{"compound": "a-Ge₀.₇₁Ga₀.₁₇Si₀.₀₇Sn₀.₀₅O₁.₉₁₅", "method": "ML-r2SCAN+rVV10", "remark": "a learned potential made the glass", "material density [g cm⁻³]": 3.9}
{"compound": "K₂PaTaO₆", "space_group": "P4mm", "method": "ML-r2SCAN", "conduction-band effective mass [mₑ]": 16}
{"compound": "Hf₃VTe₈", "space_group": "C2/m", "method": "ML-HSE06", "predicted bandgap [eV]": 0.0}
{"compound": "Mg₁₅NiO₁₆", "space_group": "R-3m", "method": "ML-PBEsol", "predicted bandgap [eV]": 1.9}
{"compound": "Au₂AgSb", "space_group": "Pmmm", "method": "ML-r2SCAN", "K_0 [GPa]": 100}
{"compound": "DyRuSi", "space_group": "P-62m", "method": "ML-r2SCAN", "modulus of rigidity [GPa]": 86}
{"compound": "aluminum arsenide", "space_group": "F-43m", "system": "vanadium substituting for Al", "method": "ML-r2SCAN with HSE06 band edges", "remark": "further charges may be stable", "(-1/0) charge transition level above the VBM [eV]": 1.9}
{"compound": "Zn₇SrZr₈O₂₄", "space_group": "I4mm", "system": "single Zn ↔ Sr site swap, charge: 0", "method": "ML-r2SCAN", "defect formation energy E_form of a closely spaced antisite pair [eV]": 1.8}